Machine-learning estimates for possibly hypothetical materials

Within ML-r2SCANh, Zn$_{3}$In$_{2}$O$_{6}$ [R3m] is found to have a static dielectric constant κ of 11.3.
Within ML-r2SCAN+rVV10, BaAgYTe3 [P21/m] is found to have an estimated band gap E$_{g}$ of 0.85 eV.
Within ML-DD-RSH-CAM, a sulfur substitutional on oxygen in MgC$_{2}$O$_{5}$ [Pbcn] (remark: further charges may be stable) is found to have a donor level (+1/0) above E$_{v}$ of 3.25 eV.
a-Si$_{31.9}$Sr$_{5.2}$O$_{51}$N$_{12}$ was studied in an ML model of a learned potential, where its mass density ρ$_{m}$ equals 2.75 g/cm3.
Within ML-r²SCAN, the (22$\bar{1}$) surface of Zr$_{3}$AlAgO$_{3}$F$_{10}$ [P$\bar{1}$] is found to have an E$_{vac}$ − E$_{VBM}$ of 6.78 eV.
Within ML-r2SCAN+rVV10, Ag(001) on GaN(11−20) (wurtzite structure) (remark: this method failed a lab check) is found to have a W$_{sep}$ of 1.23 J m-2.
Within ML-r²SCAN, Fe$_{2}$CoSi$_{9}$ [P$\bar{3}$m1] is found to have an intraband plasma frequency of 3.45 eV.
The (001) surface of In$_{2}$Ge$_{2}$O$_{7}$ [P4/mmm] was studied in ML-r2SCAN+rVV10, where its E$_{vac}$ − E$_{VBM}$ equals 7.70 eV.